Calculated results with some random noise added

We ran approximate HSE06 on interstitial fluorine diffusion in Al2O3 (R-3c) (corundum, charge -1) and found that its long-range migration barrier (in all three dimensions) is 2.72 eV.

When the Au_Ti–V_Ti complex in Ti (P63/mmc) (hcp) is calculated with approximate r2SCAN, the activation energy for migration (within the (0 0 1) plane) is 0.75 eV.

When Pt interstitial with charge 0 in BN (zinc-blende) is calculated with approximate HSE06, the rate-limiting migration barrier (in all three dimensions) is 4.31 eV.

We ran approximate r2SCAN on Be migration by the vacancy mechanism in AlAs (F-43m) (zinc-blende, on Al's site, paired with a vacancy of Al, charge -4) (remark: The guest and the vacancy have formal charges of one sign, so they may repel, and be kept together only by the definition) and found that its migration energy (in all three dimensions) is 1.43 eV.

When the interstitial Pd atom [0] in rutile GeO2 is calculated with approximate r2SCAN, the migration barrier (along [0 0 1]) is 0.15 eV.

We ran approximate HSE06 on the interstitial Fe atom in charge state 0 in HfO2 (Pca21) (polar orthorhombic, unpaired electrons: 2) and found that its diffusion barrier (along [0 0 1]) is 1.41 eV.

We ran approximate r2SCAN on interstitial Pt diffusion in Ga2O3 (C2/m) (β-phase, charge +2) and found that its long-range migration barrier (along [0 1 0]) is 0.91 eV.

We ran approximate r2SCAN meta-GGA on vanadium migration by the interstitial mechanism in Si (Fd-3m) (diamond-cubic, charge +2, unpaired electrons: 3) and found that its migration barrier (in all three dimensions) is 1.74 eV.

We ran approximate r2SCAN on interstitial S in charge state +2 in 3C-SiC and found that its energy barrier for diffusion (excluding formation) (in all three dimensions) is 3.15 eV.

We ran approximate r2SCAN on the -1 state of substitutional Ga on the Zn sublattice diffusing with a Zn vacancy in ZnO (wurtzite) and found that its rate-limiting migration barrier (within the (0 0 1) plane) is 0.75 eV.